1. C5H5NO3S (space group P21/c), O vacancy: ML-DD-RSH-CAM (remark: further charges may be stable) transition level above valence band (+1/0) 1.10 eV
2. GeSi2As3 (space group C2/m), Ni substituting for As: ML-r2SCAN+rVV10 with HSE06 band edges (remark: further charges may be stable) transition level above valence band (+1/0) 0.01 eV
3. CH4LiN3 (space group P21/c), V on H's site: ML-r2SCAN with HSE06 band edges (remark: further charges may be stable) transition level above valence band (+1/0) 2.92 eV
4. LiBaAs (space group P-6m2), N on As's site: ML-r2SCAN+rVV10 with HSE06 band edges (remark: further charges may be stable) transition level above valence band (+1/0) 0.32 eV
5. barium chloride (space group Fm-3m), Pr substituting for Ba: ML-DD-RSH-CAM (remark: further charges may be stable; 4f levels left out) transition level above valence band (+1/0) 7.12 eV
6. MgSnAs2 (space group I-42d), Tb substituting for Mg: ML-r2SCAN+rVV10 with HSE06 band edges (remark: further charges may be stable; 4f levels left out) transition level above valence band (+1/0) 1.32 eV
7. ZnCd2GaAgSe5 (space group P21/c), Sc on Zn's site: ML-HSE06 (remark: further charges may be stable) transition level above valence band (+1/0) 1.50 eV
8. Si3Ge3Se2 (space group Cmcm), Er substituting for Se: ML-HSE06 (remark: further charges may be stable; 4f levels left out) transition level above valence band (+1/0) 0.39 eV
9. K3Al2As3 (space group P21/m), K self-interstitial: ML-r2SCAN+rVV10 with HSE06 band edges (remark: further charges may be stable) transition level above valence band (+1/0) 2.05 eV
10. Nb3VO10 (space group P-4), antisite vanadium on the Nb sublattice: ML-HSE06 (remark: further charges may be stable) transition level above valence band (+1/0) 0.97 eV
11. LiGaGeSi4As2 (space group R3m), Li self-interstitial: ML-r2SCAN+rVV10 with HSE06 band edges (remark: further charges may be stable) transition level above valence band (+1/0) 0.83 eV
12. IrPS (space group P213), Cl substituting for S: ML-r2SCAN with HSE06 band edges (remark: further charges may be stable) transition level above valence band (+1/0) 2.28 eV
13. K3In2As3 (space group P21/m), interstitial In: ML-HSE06 (remark: further charges may be stable) transition level above valence band (+1/0) 1.09 eV
14. Zn2BeO3 (space group Imm2), Tb substituting for Zn: ML-HSE06 (remark: further charges may be stable; 4f levels left out) transition level above valence band (+1/0) 3.53 eV
15. dicalcium aluminate (space group Fmmm), F substituting for O: ML-r2SCAN with HSE06 band edges (remark: further charges may be stable) transition level above valence band (+1/0) 4.88 eV
16. AgMgGaSe3 (space group Cm), Ge substituting for Ag: ML-HSE06 (remark: further charges may be stable) transition level above valence band (+1/0) 1.22 eV
17. Cd2GeSiP4 (space group I-4), P vacancy: ML-r2SCAN with HSE06 band edges (remark: further charges may be stable) transition level above valence band (+1/0) 0.78 eV
18. Ba2VN3 (space group Cmce), Nd substituting for Ba: ML-r2SCAN with HSE06 band edges (remark: further charges may be stable; 4f levels left out) transition level above valence band (+1/0) 2.37 eV
19. magnesium selenate (space group Cmcm), Al substituting for Mg: ML-r2SCAN with HSE06 band edges (remark: further charges may be stable) transition level above valence band (+1/0) 3.93 eV
20. Cd4TeSe2S (space group I-42m), Co substituting for Cd: ML-r2SCAN+rVV10 with HSE06 band edges (remark: further charges may be stable) transition level above valence band (+1/0) 0.11 eV
21. CdBe2S3 (space group Cc), antisite S on the Cd sublattice: ML-HSE06 (remark: further charges may be stable) transition level above valence band (+1/0) 0.90 eV
22. CuAu-ordered copper aluminum disulfide, Mg substituting for Cu: ML-r2SCAN with HSE06 band edges (remark: further charges may be stable) transition level above valence band (+1/0) 2.64 eV
23. MgTaNbO6 (space group P-421m), N substituting for O: ML-HSE06 (remark: further charges may be stable) transition level above valence band (+1/0) 1.15 eV
24. Cd4Ga2O7 (space group P21/c), O self-interstitial: ML-r2SCAN with HSE06 band edges (remark: further charges may be stable) transition level above valence band (+1/0) 0.90 eV
25. Si2CS2 (space group Pna21), antisite S on the Si sublattice: ML-HSE06 (remark: further charges may be stable) transition level above valence band (+1/0) 1.16 eV
26. SrCa2As2 (space group P-3m1), As vacancy: ML-DD-RSH-CAM (remark: further charges may be stable) transition level above valence band (+1/0) 2.30 eV
27. YSb3O9 (space group P21/m), Ta substituting for Sb: ML-DD-RSH-CAM (remark: further charges may be stable) transition level above valence band (+1/0) 1.62 eV
28. Na2PdS2 (space group Immm), Na self-interstitial: ML-r2SCAN with HSE06 band edges (remark: further charges may be stable) transition level above valence band (+1/0) 1.77 eV
29. CaY2S4 (space group Pnma), Sm substituting for Ca: ML-HSE06 (remark: further charges may be stable; 4f levels left out) transition level above valence band (+1/0) 2.52 eV
30. BaGeO3 (space group Fmm2), N on O's site: ML-r2SCAN with HSE06 band edges (remark: further charges may be stable) transition level above valence band (+1/0) 1.17 eV
31. SrTi(AsO4)2 (space group P-1), antisite Ti on the Sr sublattice: ML-HSE06 (remark: further charges may be stable) transition level above valence band (+1/0) 3.61 eV
32. Ag3NSeO3 (space group R3c), S substituting for N: ML-HSE06 (remark: further charges may be stable) transition level above valence band (+1/0) 1.10 eV